Rough figures, taken from calculations and perturbed at random

baddeleyite-type HfO2, Lu_Hf-S_O complex; approximate HSE06 (remark: a level of Lu_Hf–S_O may be missing); binding energy (positive if they attract) (Lu_Hf(-1) + S_O(+4) → Lu_Hf–S_O(+3)): 1.36 eV